Output of a DFT surrogate for real and hypothetical materials (not simulated directly):

Within ML-r2SCAN, a Gd₃Si₅/InGaP₂(001) stack is found to have an interface energy of -0.28 J/m².